{"compound": "amorphous Ge25Si9Te66", "method": "ML-r2SCAN with HSE06's shift", "remark": "a learned potential made the glass; this method failed a lab check", "estimated Tauc-plot optical bandgap [eV]": 0.62}
{"compound": "SrCaSn2N4(10-14) slab", "space_group": "R-3m, #166", "method": "ML-r2SCAN+rVV10", "surface formation energy [J/m^2]": 1.05}
{"compound": "TiPdGe on top of β-Ga2O3(100)", "method": "ML-r2SCAN with HSE06 band edges", "remark": "this method failed a lab check", "Schottky barrier Φn [eV]": 0.20}
{"compound": "amorphous Fe60Ge9P31", "method": "ML-r2SCAN", "remark": "a learned potential made the glass; the modulus is about 15% above a fully relaxed glass's", "Young's modulus E [GPa]": 140}